# Estimates from a network trained on simulations for real and hypothetical materials

crystal & space group & theory & Drude plasma frequency [eV] \\
\hline
PdTa$_{6}$Sb & No. 200 & ML-DFT (r2SCAN) & 3.0 \\